Estimated by a model fitted to DFT

formula; space group; case; theory; remark; result
low quartz (SiO2); -; Ga_O-N_O complex; ML-HSE06; -; fixed-charge binding energy (q = +4) 1.22 eV
silicon; -; Ag on Si's site next to interstitial F; ML-estimated HSE06; -; energy lowering upon pairing, Ag_Si(-1) + F_i(+1) → Ag_Si–F_i(0) 1.11 eV
sinoite (Si2N2O); -; Cl_O-C_i pair; ML-HSE06; -; binding energy (attraction positive) for Cl_O(+1) + C_i(-1) → Cl_O–C_i(0) 1.75 eV
β-Si3N4; -; Sn_Si-Zn_Si pair; ML-HSE06; -; binding energy for E_F pinned at the valence band's top 0.22 eV
Ge-I; -; interstitial Cr next to interstitial Li; ML-predicted HSE06; -; complex binding energy for total charge +2 0.02 eV
InP; F-43m; N(i)(+2), zinc-blende; ML-predicted r2SCAN; -; migration barrier 1.51 eV
cubic BN; -; one Ga atom in place of a host N atom with the B vacancy as its nearest neighbour; ML-HSE06; -; neutral complex dissociation energy 6.99 eV
4H-SiC; -; K interstitial beside a B atom occupying a C site; estimated HSE06; -; binding energy in the neutral charge state 3.38 eV
hafnon, HfSiO4; -; nearest-neighbor pair of a Mn_Si substitution and a Cu_Hf substitution; ML-estimated HSE06; shallow levels aren't counted; thermodynamic charge transition level (-4/-5) from the valence band 5.19 eV
2H-WS2; P63/mmc; Sr at a site normally held by W and a single Se atom replacing S side by side; ML-HSE06; -; binding energy (positive if they attract) (Se_S(0) + Sr_W(-1) → Se_S–Sr_W(-1)) 0.1 eV
La2O3; -; Pd_i in the +3 charge state, hexagonal; estimated HSE06; -; activation energy for migration 1.53 eV
diamond (C); -; fluorine atom occupying a carbon site beside an arsenic atom occupying a carbon site; ML-estimated HSE06; shallow levels aren't counted; -1/-2 ionization level above the VBM 5.05 eV